Surrogate-model predictions

Calculations on a Sb (0001) (R-3m)/SrTl (111) (Pm-3m) junction with ML-r2SCAN+rVV10 yield a work of separation of 0.81 J/m².
Calculations on a BaPd (010) (Cmcm)/K2PdCl4 (001) (P4/mmm) junction with ML-r2SCAN+rVV10 (remark: this method failed a lab check: work of separation) yield a work of separation of 1.05 J/m².
With ML-r2SCAN+rVV10, we obtain for a HoHg (100) (Pm-3m)/Mo (100) (Im-3m) junction a work of separation of 3.66 J/m².
With ML-r2SCAN+rVV10, we obtain for a FeNi3 (111) (Pm-3m)/GaPO4 (0001) (P3121) junction (remark: this method failed a lab check: work of separation) a work of separation of 2.09 J/m².
Calculations on a KBrO3 (11-20) (R3m)/KCl (100) (Fm-3m) junction with ML-r2SCAN+rVV10 yield a work of separation of 0.24 J/m².
With ML-r2SCAN+rVV10, we obtain for a Cr (100) (Im-3m)/NdGa2 (0001) (P6/mmm) junction a work of separation of 2.85 J/m².
Calculations on a Co (111) (Fm-3m)/ScB2 (0001) (P6/mmm) junction with ML-r2SCAN+rVV10 yield a work of separation of 5.35 J/m².
With ML-r2SCAN+rVV10, we obtain for a NbGa3 (112) (I4/mmm)/HfS3 (001) (P21/m) junction (remark: this method failed a lab check: work of separation) a work of separation of 0.75 J/m².
Calculations on a Tb (0001) (P63/mmc)/6H SiC (10-10) junction with ML-r2SCAN+rVV10 (remark: this method failed a lab check: work of separation) yield a work of separation of 4.6 J/m².
With ML-r2SCAN+rVV10, we obtain for a CuInSe2 (101) (I-42d)/ZrSiO4 (100) (I41/amd) junction a work of separation of 0.39 J/m².
With ML-r2SCAN+rVV10, we obtain for a MoSi2 (101) (I4/mmm)/Ta2C (0001) (P-3m1) junction a work of separation of 4.98 J/m².
Calculations on an IrSi (011) (Pnma)/LaRu2 (100) (Fd-3m) junction with ML-r2SCAN+rVV10 yield a work of separation of 3.55 J/m².
With ML-r2SCAN+rVV10, we obtain for a MoTe2 (001) (P21/m)/K2UO4 (001) (I4/mmm) junction (remark: this method failed a lab check: work of separation) a work of separation of 0.3 J/m².
Calculations on a NbSb2 (20-1) (C2/m)/Tc (0001) (P63/mmc) junction with ML-r2SCAN+rVV10 yield a work of separation of 2.9 J/m².
Calculations on a CoSi (111) (P213)/ZrS2 (0001) (P-3m1) junction with ML-r2SCAN+rVV10 (remark: this method failed a lab check: work of separation) yield a work of separation of 1.81 J/m².
Calculations on TiN (001) in contact with CuAl2-structured Ni2B (112) with ML-r2SCAN+rVV10 (remark: this method has passed no lab check, and failed one on pairs that react) yield a work of separation of 2.44 J/m².
With ML-r2SCAN+rVV10, we obtain for a TaO2 (100) (P42/mnm)/TaRu (110) (P4/mmm) junction a work of separation of 2.3 J/m².
With ML-r2SCAN+rVV10, we obtain for a Cu (100) (Fm-3m)/TaSi2 (0001) (P6422) junction a work of separation of 3.51 J/m².
Calculations on a Cs (100) (Im-3m)/TbHg (111) (Pm-3m) junction with ML-r2SCAN+rVV10 yield a work of separation of 0.69 J/m².
With ML-r2SCAN+rVV10, we obtain for P63/mmc Be(10-10) on Fm-3m Cu(110) a work of separation of 3.32 J/m².
With ML-r2SCAN+rVV10, we obtain for a ScPt3 (100) (Pm-3m)/SrNb4O6 (001) (P4/mmm) junction a work of separation of 2.4 J/m².
Calculations on P42/nmc HfO2(001) on I4/mmm La2O2Te(102) with ML-r2SCAN+rVV10 yield a work of separation of 0.75 J/m².
Calculations on an YIr2 (100) (Fd-3m)/Na (100) (Im-3m) junction with ML-r2SCAN+rVV10 yield a work of separation of 1.63 J/m².
With ML-r2SCAN+rVV10, we obtain for a Ti2GaN (0001) (P63/mmc)/Mg4Nb2O9 (0001) (P-3c1) junction (remark: this method failed a lab check: work of separation) a work of separation of 3.04 J/m².